# Neural-network predictions (not simulated directly)

| Crystal | Space group | Case | Method | Remark | Result |
|---|---|---|---|---|---|
| Ag(111) on FeS2(100) | - | - | ML-r2SCAN+rVV10 with HSE06 band edges | this method failed a lab check | n-type Schottky barrier height 0.42 eV |
| film of largely disordered Ru3Lu on HfSiO4, with 2 O/nm² at the interface | - | - | ML-r²SCAN | a learned potential made the glass; this method failed a lab check | effective work function of the metal on the dielectric 4.31 eV |
| melt-quenched amorphous Al0.51Si0.35Ta0.14O0.91N0.6 | - | - | an ML model of a learned potential | - | mass per unit volume 3.87 g/cm³ |
| HoRuAs2 | P21/m | (001) surface | ML-r²SCAN | - | specific surface energy 1.03 J m-2 |
| Cd0.3125Zn0.6875Se/Hg0.3125Zn0.5625Mg0.125S0.3125Se0.6875 heterostructure grown on Zn0.75Cd0.25Se(001) | - | - | ML-HSE06 + spin-orbit coupling | this method failed a lab check | conduction-band offset (Hg0.3125Zn0.5625Mg0.125S0.3125Se0.6875 minus Zn0.6875Cd0.3125Se) -0.38 eV |
| V2AlC(0001) covered by AlAsO4(10-12) | - | - | ML-r2SCAN+rVV10 | this method failed a lab check | separation work 3.81 J m-2 |
| CuPd(110) on B2O3(01−11) (trigonal boria structure) | - | - | ML-r2SCAN+rVV10 | this method failed a lab check | ideal work of separation (W_sep) 0.46 J m-2 |
| melt-quenched amorphous Si0.57Zr0.21Al0.15Sr0.07O0.85N0.67 | - | - | ML-r2SCAN+rVV10 | a learned potential made the glass | ΔE_f -2.28 eV per atom |